GaPSb (37.5% Sb)/Zn0.4375Cd0.5625S0.6875Te0.3125 heterojunction grown on InP(001) by ML-HSE06 + SOC (remark: this method failed a lab check) -> VBM of GaP0.625Sb0.375 relative to Zn0.4375Cd0.5625S0.6875Te0.3125 0.8 eV
In0.6875Ga0.3125As0.25P0.75/In0.625Ga0.375P on GaSb(001) by ML-HSE06 + SOC (remark: this method failed a lab check) -> VBM of In0.6875Ga0.3125As0.25P0.75 relative to In0.625Ga0.375P 0.0 eV
SiSn (12.5% Sn)/Si0.6875Ge0.25Sn0.0625 heterojunction grown on Si0.15625Ge0.84375(001) by ML-HSE06 + SOC (remark: this method failed a lab check) -> VBM of Si0.875Sn0.125 relative to Si0.6875Ge0.25Sn0.0625 0.0 eV
ZnO/AlGaN (56.25% Al) heterojunction grown on GaN(10−10) by ML-HSE06 + SOC (remark: this method failed a lab check) -> VBM of ZnO relative to Al0.5625Ga0.4375N 0.4 eV
Al0.75Ga0.25N/In0.375Al0.625N on AlN(0001) by ML-HSE06 + SOC (remark: this method failed a lab check) -> VBM of Al0.75Ga0.25N relative to In0.375Al0.625N -0.8 eV
InAs/Hg0.3125Cd0.1875Mg0.5S0.3125Se0.6875 heterojunction grown on ZnTe(001) by ML-HSE06 + SOC (remark: this method failed a lab check) -> VBM of InAs relative to Hg0.3125Cd0.1875Mg0.5S0.3125Se0.6875 1.0 eV
AlGaN (18.75% Al)/In0.1875Al0.6875Ga0.125N heterojunction grown on AlN(0001) by ML-HSE06 + SOC (remark: this method failed a lab check) -> VBM of Al0.1875Ga0.8125N relative to In0.1875Al0.6875Ga0.125N 0.1 eV
InGaP (25% In)/Al0.3125Ga0.6875As0.25P0.75 heterojunction grown on In0.15Ga0.85As(001) by ML-HSE06 + SOC (remark: this method failed a lab check) -> VBM of In0.25Ga0.75P relative to Al0.3125Ga0.6875As0.25P0.75 0.0 eV
In0.5625Al0.25Ga0.1875As/GaPSb (87.5% Sb) heterojunction grown on GaSb(001) by ML-HSE06 + SOC (remark: this method failed a lab check) -> VBM of In0.5625Al0.25Ga0.1875As relative to GaP0.125Sb0.875 -0.5 eV
InAlAs (50% In)/ZnMgS (93.75% Zn) heterojunction grown on GaAs(001) by ML-HSE06 + SOC (remark: this method failed a lab check) -> VBM of In0.5Al0.5As relative to Zn0.9375Mg0.0625S 1.3 eV
In0.375Ga0.625As0.8125P0.1875/In0.6875Al0.3125As0.4375P0.5625 on In0.25Ga0.75As(001) by ML-HSE06 + SOC (remark: this method failed a lab check) -> VBM of In0.375Ga0.625As0.8125P0.1875 relative to In0.6875Al0.3125As0.4375P0.5625 0.3 eV
Hg0.0625Zn0.9375S0.6875Te0.3125/GaAs on GaAs(001) by ML-HSE06 + SOC (remark: this method failed a lab check) -> VBM of Hg0.0625Zn0.9375S0.6875Te0.3125 relative to GaAs -0.5 eV
InGaAs (12.5% In)/SiGe (43.75% Ge) heterojunction grown on GaAs(001) by ML-HSE06 + SOC (remark: this method failed a lab check) -> VBM of In0.125Ga0.875As relative to Si0.5625Ge0.4375 -0.1 eV
ZnCdSe (31.25% Zn)/InP heterojunction grown on InP(001) by ML-HSE06 + SOC (remark: this method failed a lab check) -> VBM of Zn0.3125Cd0.6875Se relative to InP -0.3 eV
InP/In0.1875Al0.8125As on GaAs(110) by ML-HSE06 + SOC (remark: this method failed a lab check) -> VBM of InP relative to In0.1875Al0.8125As 0.1 eV
InP/GaAsSb (25% Sb) heterojunction grown on InAs(001) by ML-HSE06 + SOC (remark: this method failed a lab check) -> VBM of InP relative to GaAs0.75Sb0.25 -0.7 eV